Estimated by a model fitted to DFT

c-Si, extra Li atom between lattice sites in the first coordination shell of the As_Si substitutional defect; ML-HSE06; complex binding energy with E_F at mid-gap -0.47 eV
monoclinic HfO2, extra, interstitial iron atom beside a silicon atom occupying a hafnium site; ML-predicted HSE06; binding energy (positive if they attract) (Fermi level at the conduction band's bottom) 0.74 eV
3C-SiC, Cr at an interstitial site as a nearest neighbour of a vacant Si site; ML-estimated HSE06; association energy for v_Si(0) + Cr_i(+1) → v_Si–Cr_i(+1) 3.77 eV
ZrSiO4 (I41/amd), complex of an extra, interstitial Be atom and a N_i interstitial; ML-predicted HSE06; binding energy at E_F = the valence band's top -1.73 eV
rhombohedral perovskite LaAlO3, one P atom in place of a host O atom and Ag occupying one Al site on neighbouring sites; ML-estimated HSE06; complex binding energy, Ag_Al(-2) + P_O(0) → Ag_Al–P_O(-2) 0.54 eV
beta-Ga2O3 (C2/m), Ag substituting for Ga with the Li interstitial as its nearest neighbour; surrogate HSE06; association energy for Ag_Ga(-2) + Li_i(+1) → Ag_Ga–Li_i(-1) 1.34 eV
alpha-quartz SiO2 (P3221), Sb at a site normally held by Si and As substituting for O side by side; ML-predicted HSE06; energy gain upon As_O(+1) + Sb_Si(+1) → As_O–Sb_Si(+2) 0.16 eV
wurtzite GaN, Y at a site normally held by Ga adjacent to Cl at a site normally held by N; estimated HSE06; energy lowering upon pairing, Cl_N(+2) + Y_Ga(0) → Cl_N–Y_Ga(+2) 0.13 eV
2H-AlN, Mn substituting for Al next to a Ni_Al substitution; estimated HSE06; charge-neutral pair binding energy 0.59 eV
A-type La2O3, complex of a C atom occupying an O site and Ti at a La site; ML-HSE06; binding energy, neutral complex from neutral partners 1.86 eV
α-Al2O3, Si on Al's site next to interstitial Co; surrogate HSE06; binding energy for Si_Al(+1) + Co_i(+1) → Si_Al–Co_i(+2) -0.26 eV
α-SnO, nearest-neighbor pair of an extra, interstitial C atom and Al at a Sn site; ML-predicted HSE06; charge-neutral pair binding energy 1.42 eV